Properties predicted by machine learning for materials that may not exist (not calculations)

Calculations on the (010) surface of Zr6MnCr3Fe3Mo2C6 (Cm) with ML-r²SCAN yield a ΔE_H* (r2SCAN) of -1.14 eV. Calculations on Ag(110)/single-layer GaS with ML-r2SCAN+rVV10 with HSE06 band edges (remark: this method failed a lab check) yield an E_c − E_F at the interface of 0.39 eV. Calculations on MgRhRb4 (001) (Pmma) with ML-r²SCAN yield a surface energy γ of 0.11 J m-2. Calculations on Ca8Mg7As6Se6 (Pm) with ML-r²SCAN yield an optical dielectric constant calculated with r2SCAN of 6.47.